Calculated results with some random noise added

| Crystal | Symmetry | Case | Method | Remark | Result |
|---|---|---|---|---|---|
| HfZrO4 | Pc | La on Zr's site next to Mg on Hf's site, an ordered alloy | approximate HSE | - | binding energy (positive if they attract) (Fermi level at the conduction band's bottom) -0.4 eV |
| 2H-WS₂ | - | complex formed by substitutional C on the S site and substitutional N on the S site (CS–NS) | approximate HSE | - | binding energy (positive if they attract) (between neutral defects) 0.35 eV |
| wurtzite BeO | P6₃mc | complex formed by substitutional Li on the Be site and substitutional Li on the Be site (LiBe–LiBe) | approximate HSE | - | transition level above valence band (+1/0) -0.12 eV |
| alpha-Al2O3 | R-3c | Mg on Al's site next to Zr on Al's site | approximate HSE | - | binding energy (positive if they attract) (Mg_Al(-1) + Zr_Al(0) → Mg_Al–Zr_Al(-1)) 0.33 eV |
| monoclinic HfO₂ | - | complex formed by substitutional Si on the Hf site and Cu at an interstitial site (Si(Hf)–Cuᵢ) | approximate HSE | - | transition level above valence band (0/-1) 4.23 eV |
| molybdenite (MoS₂) | P6₃/mmc | complex formed by substitutional N on the S site and a vacancy on the S sublattice (NS–VS) | approximate HSE | - | binding energy (positive if they attract) (N_S(0) + v_S(0) → N_S–v_S(0)) 0.99 eV |
| Si3N4 | P63/m | Ag migration by the interstitial mechanism, β-phase, charge 0, unpaired electrons: 1 | approximate r²SCAN | - | migration barrier (along [0 0 1]) 0.1 eV |
| α-SnO | P4/nmm | complex formed by substitutional F on the O site and a vacancy on the Sn sublattice (FO–VSn) | approximate HSE | - | binding energy (positive if they attract) (between neutral defects) 2.09 eV |
| cubic Y2O3 | Ia-3 | interstitial H next to interstitial O | approximate HSE | - | binding energy (positive if they attract) (H_i(-1) + O_i(-2) → H_i–O_i(-3)) -0.54 eV |
| cubic In₂O₃ | - | complex formed by substitutional Mo on the In site and H at an interstitial site (Mo(In)–Hᵢ) | approximate HSE | - | binding energy (positive if they attract) (Mo_In(+1) + H_i(+1) → Mo_In–H_i(+2)) -0.37 eV |
| beta-Ga₂O₃ | C2/m | complex formed by substitutional N on the O site and a Ga self-interstitial (N(O)–Gaᵢ) | approximate HSE | N_O–Ga_i(+4) may not be converged | transition level below conduction band (+4/+2) 3.9 eV |
| MgO | Fm-3m | B on Mg's site next to B on Mg's site | approximate HSE | - | binding energy (positive if they attract) (B_Mg(+1) + B_Mg(+1) → B_Mg–B_Mg(+2)) 0.51 eV |
| 4H-SiC | - | complex formed by substitutional S on the C site and substitutional vanadium on the Si site | approximate HSE | - | binding energy (positive if they attract) (S_C(+1) + vanadium_Si(-1) → S_C–vanadium_Si(0)) 1.57 eV |
| Si | - | complex formed by a substitutional Al dopant and a single vacancy (AlSi–VSi) | approximate HSE | - | transition level above valence band (0/-1) 0.74 eV |
| cubic BAs | - | complex formed by substitutional Si on the As site and a vacancy on the B sublattice (SiAs–VB) | approximate HSE | - | binding energy (positive if they attract) (between neutral defects) 0.82 eV |
| CuAu-I ordered In₀.₅Ga₀.₅As | P4̄m2 | complex formed by substitutional S on the As site and a vacancy on the In sublattice (SAs–VIn), atomically ordered alloy | approximate HSE | - | transition level above valence band (-1/-2) 0.62 eV |
| wurtzite AlN | P63mc | N vacancy | approximate HSE | - | transition level above valence band (+3/+2) 0.83 eV |
| alpha-quartz SiO2 | P3221 | Hf on Si's site next to Hf on Si's site | approximate HSE | - | binding energy (positive if they attract) (between neutral defects) -0.07 eV |
| Ir | - | Ag–vacancy pair moving on the Ir sublattice | approximate r²SCAN | - | migration barrier (in all three dimensions) 2.9 eV |
| GaAs | - | complex formed by substitutional Cu on the Ga site and substitutional In on the Ga site (CuGa–InGa) | approximate HSE | - | binding energy (positive if they attract) (Cu_Ga(-1) + In_Ga(0) → Cu_Ga–In_Ga(-1)) 0.01 eV |
| rutile GeO₂ | P4₂/mnm | complex formed by substitutional Ga on the Ge site and a vacancy on the O sublattice (GaGe–VO) | approximate HSE | - | binding energy (positive if they attract) (Ga_Ge(-1) + v_O(0) → Ga_Ge–v_O(-1)) 0.02 eV |
| InP | - | complex formed by substitutional C on the P site and substitutional C on the P site (CP–CP) | approximate HSE | - | binding energy (positive if they attract) (C_P(-1) + C_P(-1) + 4 h⁺ → C_P–C_P(+2)) 2.61 eV |
| zircon-type ZrSiO₄ | - | complex formed by substitutional F on the O site and substitutional N on the O site (FO–NO) | approximate HSE | - | binding energy (positive if they attract) (F_O(+1) + N_O(0) → F_O–N_O(+1)) 0.39 eV |
| wurtzite ZnO | P63mc | Ag on Zn's site next to interstitial Li | approximate HSE | - | binding energy (positive if they attract) (Ag_Zn(-1) + Li_i(+1) → Ag_Zn–Li_i(0)) 1.01 eV |
| monoclinic ZrO₂ | - | diffusion of interstitial La, charge state +3 | approximate r²SCAN | - | migration barrier (along [1 -1 0]) 2.01 eV |
| CaF2 | Fm-3m | Si migration by the vacancy mechanism, fluorite-type, on Ca's site, paired with a vacancy of Ca, charge 0 | approximate HSE | - | migration barrier (in all three dimensions) 1.03 eV |
| zircon-type HfSiO₄ | - | complex formed by substitutional B on the Si site and substitutional F on the O site (BSi–FO) | approximate HSE | - | binding energy (positive if they attract) (between neutral defects) 6.73 eV |
| Ge | - | complex formed by a substitutional P dopant and O at an interstitial site (P(Ge)–Oᵢ) | approximate HSE | - | binding energy (positive if they attract) (between neutral defects) 0.46 eV |
| rutile TiO₂ | - | diffusion of interstitial Ar, charge state 0 | approximate r²SCAN | In r2SCAN a form with the displaced host atom further from the guest, or the host further rearranged, lies up to 0.3 eV below the lowest compact form | migration barrier (along [0 0 1]) 0.84 eV |
| GaN | - | complex formed by substitutional B on the Ga site and substitutional B on the Ga site (BGa–BGa) | approximate HSE | - | binding energy (positive if they attract) (between neutral defects) -0.23 eV |
| GaP | - | complex formed by substitutional Mg on the Ga site and a vacancy on the P sublattice (MgGa–VP) | approximate HSE | v_P can rearrange into a lower defect | binding energy (positive if they attract) (Mg_Ga(-1) + v_P(0) → Mg_Ga–v_P(-1)) 0.72 eV |
| zinc-blende Si₀.₅Ge₀.₅ | - | complex formed by substitutional As on the Si site and F at an interstitial site (As(Si)–Fᵢ), atomically ordered alloy | approximate HSE | As_Si–F_i(+2) can rearrange into a lower defect | transition level above valence band (+2/0) 0.34 eV |